Surrogate-model predictions

We ran surrogate r2SCAN+rVV10 on a nickel monoaluminide (110)/chromium dioxide (110) junction and found that its work of separation W_sep is 2.21 J/m2.
We ran surrogate r2SCAN+rVV10 on a copper(110)/ThNi₂(101̄1) junction and found that its work of separation W_sep is 3.04 J/m2.
When a beryllium telluride (110)/ilmenite-type calcium stannate (101̄4) junction is calculated with surrogate r2SCAN+rVV10, the work of separation W_sep is 1.31 J/m2.
When P6/mmm BaAg5(11-21) on P6/mmm YCo5(10-10) is calculated with surrogate r2SCAN+rVV10, the work of separation W_sep is 2.46 J/m2.
When a nickel diantimonide (101)/indium monotelluride (110) junction is calculated with surrogate r2SCAN+rVV10, the work of separation W_sep is 0.87 J/m2.
We ran surrogate r2SCAN+rVV10 on an YCo₅(0001)/osmium(101̄0) junction and found that its work of separation W_sep is 5.04 J/m2.
We ran surrogate r2SCAN+rVV10 on an YbPd(111)/CaMg₂As₂(0001) junction (remark: this method failed a lab check: work of separation) and found that its work of separation W_sep is 1.55 J/m2.
When a dititanium oxide (011̄1)/tellurium(101̄0) junction is calculated with surrogate r2SCAN+rVV10 (remark: this method failed a lab check: work of separation), the work of separation W_sep is 2.23 J/m2.
When a niobium ditelluride (101̄)/dinickel germanide (100) junction is calculated with surrogate r2SCAN+rVV10, the work of separation W_sep is 1.15 J/m2.
When an AuSn(101̄1)/palladium silicide (0001) junction is calculated with surrogate r2SCAN+rVV10, the work of separation W_sep is 2.08 J/m2.
When a LiPd(101̄1)/zinc aluminate (111) junction is calculated with surrogate r2SCAN+rVV10 (remark: this method failed a lab check: work of separation), the work of separation W_sep is 3.22 J/m2.
When the silver(111)–Si-ended lanthanum oxyorthosilicate (010) interface is calculated with surrogate r2SCAN+rVV10 (remark: this method failed a lab check: a work of adhesion's change between two substrates), the work of separation W_sep is 0.68 J/m2.
When P63/mmc RhTe(10-10) on Fd-3m MgAl2O4(110) is calculated with surrogate r2SCAN+rVV10 (remark: this method failed a lab check: work of separation), the work of separation W_sep is 0.67 J/m2.
We ran surrogate r2SCAN+rVV10 on an aluminum phosphate (101̄0)/ZnPtF₆(011̄2) junction and found that its work of separation W_sep is 1.06 J/m2.
When the lead(001)–C-ended Ti₃AlC(001) interface is calculated with surrogate r2SCAN+rVV10 (remark: this method has passed no lab check, and failed one on pairs that react), the work of separation W_sep is 1.58 J/m2.
When Fm-3m LaP(100) on Fm-3m HoN(100) is calculated with surrogate r2SCAN+rVV10, the work of separation W_sep is 0.83 J/m2.
When a calcium metaantimonate (101̄2)/thallium chloride (100) junction is calculated with surrogate r2SCAN+rVV10, the work of separation W_sep is 0.49 J/m2.
When a niobium arsenide (001)/TiIr₃(100) junction is calculated with surrogate r2SCAN+rVV10, the work of separation W_sep is 5.49 J/m2.
When a TiAlN₂(001) [rock salt (100)]/ruthenium(101̄0) junction is calculated with surrogate r2SCAN+rVV10, the work of separation W_sep is 3.88 J/m2.
We ran surrogate r2SCAN+rVV10 on the CuAu(101)–scandium oxide (110) interface (remark: this method failed a lab check: a work of adhesion's change between two substrates) and found that its work of separation W_sep is 0.97 J/m2.
When P6/mmm YGa2(11-20) on P213 PtAl(111) is calculated with surrogate r2SCAN+rVV10, the work of separation W_sep is 3.37 J/m2.
We ran surrogate r2SCAN+rVV10 on Pbcn Mo2C(101) on Fm-3m SrF2(111) (remark: this method failed a lab check: work of separation) and found that its work of separation W_sep is 0.92 J/m2.
We ran surrogate r2SCAN+rVV10 on a terbium monotelluride (100)/Mg₃Nb₆O₁₁(011̄2) junction (remark: this method failed a lab check: work of separation) and found that its work of separation W_sep is 1.3 J/m2.
We ran surrogate r2SCAN+rVV10 on a niobium(100)/CaGeN₂(001) junction (remark: this method failed a lab check: work of separation) and found that its work of separation W_sep is 3.31 J/m2.